Surrogate-model predictions

When a film of orthorhombic CuTe(001) on monoclinic SrNb2O6(011) is calculated with ML-predicted r2SCAN+rVV10 (remark: this method failed a lab check: work of separation), the work of separation W_sep is 0.29 J m⁻². When Fm-3m Rh2P(111) on Pm-3m Ti3AlN(111) is calculated with ML-predicted r2SCAN+rVV10, the work of separation W_sep is 3.9 J m⁻². We ran ML-predicted r2SCAN+rVV10 on Pnma IrGe(001) on Fm-3m Pd(100) and found that its work of separation W_sep is 3.56 J m⁻². We ran ML-predicted r2SCAN+rVV10 on a film of cubic ScSe(100) on tetragonal Cu2ZnSiTe4(001) (remark: this method failed a lab check: work of separation) and found that its work of separation W_sep is 0.46 J m⁻². When a film of hexagonal Re(0001) on tetragonal TaO2(100) is calculated with ML-predicted r2SCAN+rVV10, the work of separation W_sep is 2.74 J m⁻². When a film of monoclinic CuAl(10-1) on α-Ti3AlC2(0001) is calculated with ML-predicted r2SCAN+rVV10, the work of separation W_sep is 3.72 J m⁻². We ran ML-predicted r2SCAN+rVV10 on a film of cubic Cu3Au(110) on orthorhombic NaAlF4(010) (remark: this method failed a lab check: work of separation) and found that its work of separation W_sep is 0.54 J m⁻². When a film of TiSi2(111) [Fddd] on tetragonal Zr5Te4(110) is calculated with ML-predicted r2SCAN+rVV10, the work of separation W_sep is 1.18 J m⁻². We ran ML-predicted r2SCAN+rVV10 on a film of β-WP2(010) on orthorhombic IrSi(101) and found that its work of separation W_sep is 2.14 J m⁻². When P-31m BaSb2O6(10-12) on P4/nmm SnO(001) is calculated with ML-predicted r2SCAN+rVV10, the work of separation W_sep is 0.55 J m⁻². We ran ML-predicted r2SCAN+rVV10 on a film of hexagonal Nb3Te4(10-10) on γ-Sr2GeSe4(100) (remark: this method failed a lab check: work of separation) and found that its work of separation W_sep is 0.78 J m⁻². We ran ML-predicted r2SCAN+rVV10 on a film of tetragonal WSi2(110) on cubic KZnF3(110) (remark: this method failed a lab check: work of separation) and found that its work of separation W_sep is 1.15 J m⁻². When a film of monoclinic Li3TaO4(001) on rhombohedral CuRhO2(01-12) is calculated with ML-predicted r2SCAN+rVV10, the work of separation W_sep is 1.91 J m⁻². When C2/m TaSb2(20-1) on P-3m1 ZrS2(0001) is calculated with ML-predicted r2SCAN+rVV10 (remark: this method failed a lab check: work of separation), the work of separation W_sep is 0.35 J m⁻². We ran ML-predicted r2SCAN+rVV10 on I4/mmm NbGa3(001) on Pnma CaTiO3(100) (remark: this method failed a lab check: work of separation) and found that its work of separation W_sep is 1 J m⁻². We ran ML-predicted r2SCAN+rVV10 on a film of B2 TbMg(111) on bcc W(110) and found that its work of separation W_sep is 3.19 J m⁻².